At the ML-r2SCAN and r2SCAN+rVV10 level, NH4Rh(CO3)(OH)2 (Pnma) shows a birefringence of 0.205.
At the ML-HSE level, Ta2CoMg2O8 (C2/c) shows a birefringence of 0.053.